A fitted model's guesses for possibly hypothetical materials (not simulated directly)

Calculations on a (310) slab of BiCa4O12Ta2Y (space group No. 9) with ML-r2SCAN meta-GGA yield a surface energy of 1.19 J/m2.
With ML-r2SCAN meta-GGA, we obtain for SnPtO4 (space group P3m1) a predicted band gap of 1.70 eV.
Calculations on a (010) slab of CuS4SnV (space group No. 74) with ML-r2SCAN meta-GGA yield a surface energy of 0.49 J/m2.
Calculations on the gallium nitride (0001)–C49-TiSi2 interface with ML-r2SCAN with HSE06 band edges (remark: this method failed a lab check) yield an electron barrier of 0.52 eV.
Calculations on amorphous Fe38B34Ag28 oxide with ML-r2SCAN meta-GGA (remark: a learned potential made the glass) yield a static dielectric constant of 11.5.
Calculations on La2Ni2Pd (space group P4/mbm) with ML-r2SCAN meta-GGA yield a formation energy of -0.41 eV/atom.
With ML-r2SCAN+rVV10 with HSE06 band edges, we obtain for monolayer WSSe (Se side down) on CoSi2(111) (remark: this method failed a lab check) an electron barrier of 1.68 eV.
With ML-r2SCAN+U, we obtain for Mg4Mo2O9 (space group No. 15) (remark: without LO-TO splitting) a highest zone-center phonon of 803 cm-1.
With ML-r2SCAN+rVV10, we obtain for non-crystalline Te0.77Bi0.23 (remark: a learned potential made the glass) a density of 6.19 g/cm³.
Calculations on Ag6H5Hg4I2P8Tl (space group No. 12) with ML-r2SCAN meta-GGA yield a hole mass of 0.66 m_e.
Calculations on Mo2C (space group P-31m) with ML-DFT (PBEsol) yield a bulk modulus of 318 GPa.
With ML-r2SCAN meta-GGA, we obtain for amorphous SiO2/HfO2 with an oxide layer of 50% P and 50% La, at 3.6×10¹⁴ cations/cm² (remark: a learned potential made the glass; this method failed a lab check; the HfO2 is largely crystalline) a threshold shift of -0.494 V.
With ML-r2SCAN+rVV10, we obtain for As4Cd2Li6Ra (space group No. 2) (remark: without LO-TO splitting) a highest zone-center phonon of 361 cm-1.
With ML-r2SCAN meta-GGA, we obtain for Pt4SnZn3 (space group No. 99) a bulk modulus of 175 GPa.
With ML-r2SCAN meta-GGA, we obtain for the Cd2SeTe(110)–pentatungsten trisilicide interface an interface energy of 1.65 J/m².
With ML-r2SCAN+rVV10, we obtain for a (01-15) slab of Ag7SnTe6 (space group No. 146) a work function of 5.13 eV.
Calculations on silicon nitride (10-10) (P31c) on a zinc diarsenide (010) (P21/c) substrate with ML-r2SCAN+rVV10 with HSE06 band edges yield a valence offset (film less substrate) of -1.85 eV.
With an ML model of the study of adsorption in HSE06 (starting from r2SCAN's structures), we obtain for the (710) surface of TiPt2Zn (space group I4/mmm) an adsorption energy of H by HSE06 of -0.50 eV.
With an ML model of the study of adsorption in HSE06 (starting from r2SCAN's structures), we obtain for a (11-1) slab of Ca2HfP4Zr (space group No. 10) an adsorption energy of O by HSE06 of -0.06 eV.
With ML-HSE06 hybrid DFT, we obtain for Rb2ZrSb2Te6 (space group C2/m) a predicted band gap of 1.26 eV.
Calculations on barium indate (100) (Ima2) contacted by ZrPtGe(001) (Pnma) with ML-r2SCAN+rVV10 with HSE06 band edges (remark: this method failed a lab check) yield an electron barrier of 0.34 eV.
Calculations on amorphous S22Ge13Te65 with an ML model of a learned potential yield a density of 4.90 g/cm³.
With ML-r2SCAN meta-GGA, we obtain for Cu7Ni16Pd (space group No. 164) a predicted band gap of 0.00 eV.
With ML-r2SCAN+rVV10, we obtain for a (110) slab of Cs3CuO3 (space group No. 136) an ionization potential of 2.65 eV.
Calculations on Ti3Y deposited on amorphous alumina with ML-r2SCAN meta-GGA (remark: a learned potential made the glass) yield a unrelaxed work of separation of 3.92 J/m².
Calculations on Al2BaS12Si4 (space group No. 124) with ML-r2SCAN and r2SCAN+rVV10 yield an electronic permittivity of 4.33.
With ML-r2SCAN+rVV10, we obtain for non-crystalline Hf0.45La0.26Ti0.16Y0.13O1.81 (remark: a learned potential made the glass) a formation energy of -3.73 eV/atom.
Calculations on ErSc2Te (space group No. 194) with ML-r2SCAN+rVV10 (remark: without LO-TO splitting) yield a highest zone-center phonon of 220 cm-1.
With ML-r2SCAN with hybrid band edges, we obtain for an amorphous Ga0.8Ti0.2O1.6 gate dielectric on 4H-SiC (remark: a learned potential made the glass; this method failed a lab check) an electron barrier of -0.31 eV.
With ML-r2SCAN+rVV10 with HSE06 band edges, we obtain for the Ti2CCl2/single-layer hafnium diselenide contact (remark: this method failed a lab check) an electron barrier of 0.25 eV.
With ML-r2SCAN meta-GGA, we obtain for a (010) slab of Ge3N4 (space group No. 14) an ionization potential of 5.83 eV.
Calculations on wurtzite-derived N3PZn2 with ML-r2SCAN+rVV10, quasi-harmonic to first order yield a mean linear thermal expansion at 300 K by r2SCAN of 4.8 10⁻⁶/K.